These calculated values have been blurred a little, so none is exact

compound & symmetry & case & method & remark & result \\
\hline
m-hafnium oxide & - & $\mathrm{Ba_{Hf}}$-$\mathrm{Y_{Hf}}$ pair & approximate HSE06 & - & binding energy (positive = bound) for Fermi level in the middle of the gap -0.32 eV \\
wurtzite gallium nitride & P6$_{3}$mc & $\mathrm{Mn_{Ga}}$-$\mathrm{O_{N}}$ pair & approximate HSE06 & - & E$_{c}$ − ε(2+/+) 2.88 eV \\
4H-silicon carbide & - & $\mathrm{B_{Si}}$-$\mathrm{P_{Si}}$ pair & approximate HSE06 & - & binding energy (positive = bound) for Fermi level at the conduction band minimum 0.63 eV \\
wurtzite aluminum nitride & - & $\mathrm{S_{N}}$-$\mathrm{V_{Al}}$ pair & approximate HSE06 & S_N–v_Al can rearrange into a lower defect; v_Al can rearrange into a lower defect & binding energy (positive = bound) for neutral defects 5.3 eV \\